Estimated by a model fitted to DFT

We ran ML-predicted HSE06 on one K atom in an interstitial position and the N_O substitutional defect on neighbouring sites in HfO2 (Pca21) (remark: shallow levels aren't counted) and found that its transition level above valence band (+6/+4) is 0.94 eV.

When substitutional As on the Zn sublattice beside Ag replacing a Zn atom in wurtzite ZnO is calculated with estimated HSE06 (remark: shallow levels aren't counted), the transition level above valence band (+1/0) is 1.9 eV.

We ran ML-predicted HSE06 on the nearest-neighbour configuration of the Fe_Al substitutional defect and B occupying one Al site in α-Al2O3 (R-3c) (remark: shallow levels aren't counted) and found that its thermodynamic charge transition level (-3/-4) from the valence band is 7.99 eV.

When the 1NN complex of one Zn atom in place of a host Ce atom with a vacancy on the O sublattice in fluorite CeO2 is calculated with estimated HSE06 (remark: shallow levels aren't counted), the 0/-1 level relative to the VBM is 3.17 eV.

When the nearest-neighbour configuration of S substituting for C and Cd on the C sublattice in diamond (C) is calculated with estimated HSE06 (remark: shallow levels aren't counted), the transition level for +1/0 relative to the VBM is 1.25 eV.

We ran ML-estimated HSE06 on Sn substituting for Ga next to the Cd-on-Ga substitution in beta-Ga2O3 (C2/m) (remark: shallow levels aren't counted) and found that its thermodynamic charge transition level (+1/0) from the valence band is 0.57 eV.

When the Ti_La-La_i pair in hexagonal La2O3 (P-3m1) is calculated with ML-estimated HSE06 (remark: shallow levels aren't counted), the ε(+4/+3) referenced to the valence band edge is 3.41 eV.

When the 1NN complex of a single Mg atom replacing Si with a single Si vacancy in quartz (SiO2) (P3221) is calculated with estimated HSE06 (remark: shallow levels aren't counted), the transition level above valence band (-2/-4) is 5.88 eV.